Task: estimate the ML-r2SCAN result for Sr2AcCuS4 (Cmcm).
Answer: hole mass 1.55 m_e

Q: What does ML-r2SCAN+U give for Ni₅O₈ (R3, #146)?
A: The hole mass is 4.8 m_e.

Q: What does ML-r2SCAN give for Ho₂W₃O₁₂ (R-3c, #167)?
A: The hole mass is 9.4 m_e.

Task: estimate the ML-r2SCAN result for LiAg₄F₇ (P1, #1).
Answer: hole mass 11.0 m_e